ML estimates for known or invented materials

* Ni2CoB2O6 (space group P21/c): ML-r2SCAN+U shifted to the HSE06 gap birefringence Δn at 589 nm 0.067
* Rb₂OSeF₄ (space group Cmcm): ML-r2SCAN+rVV10 shifted to the HSE06 gap birefringence Δn at 589 nm 0.084
* K₂SrCd₂Se₄ (potassium strontium cadmium selenide) (space group P4₂/nmc): ML-r2SCAN+rVV10 shifted to the HSE06 gap birefringence Δn at 589 nm 0.064
* In₂SnF₈ (indium tin fluoride) (space group C2/m): ML-r2SCAN shifted to the HSE06 gap + spin-orbit coupling birefringence Δn at 589 nm 0.065
* LaSI (space group Pmmn): ML-r2SCAN+rVV10 shifted to the HSE06 gap birefringence Δn at 589 nm 0.115
* MnThO4 (space group P2/c): ML-r2SCAN+U shifted to the HSE06 gap birefringence Δn at 589 nm 0.145
* PrBiSeO₆ (space group P3̄1c): ML-r2SCAN shifted to the HSE06 gap birefringence Δn at 589 nm 0.056
* Cs₂PbF₄ (cesium lead fluoride) (space group I4/mmm): ML-r2SCAN shifted to the HSE06 gap + spin-orbit coupling birefringence Δn at 589 nm 0.0157
* Cs₂LiAs (cesium lithium arsenide) (space group Cmcm): ML-r2SCAN shifted to the HSE06 gap + spin-orbit coupling birefringence Δn at 589 nm 0.40
* Na₃Mg₂NpSe₆ (sodium magnesium neptunium selenide) (space group C2/m): ML-r2SCAN shifted to the HSE06 gap birefringence Δn at 589 nm 0.45
* Gd₆SbRuSCl₁₁ (space group P3̄1m): ML-r2SCAN+rVV10 shifted to the HSE06 gap birefringence Δn at 589 nm 0.47
* C₁₄H₂₀ClO (space group P2₁): ML-r2SCAN+rVV10 shifted to the HSE06 gap birefringence Δn at 589 nm 0.139
* Li4Nb3Cr3Te3O20 (space group P222): ML-r2SCAN shifted to the HSE06 gap birefringence Δn at 589 nm 0.173
* NdYO₂(O₂) (space group Cm): ML-r2SCAN shifted to the HSE06 gap birefringence Δn at 589 nm 0.114
* InBSeTe₂ (space group Pbam): ML-r2SCAN+rVV10 shifted to the HSE06 gap birefringence Δn at 589 nm 0.66
* AsIrF₆ (space group C2): ML-r2SCAN+rVV10 shifted to the HSE06 gap birefringence Δn at 589 nm 0.103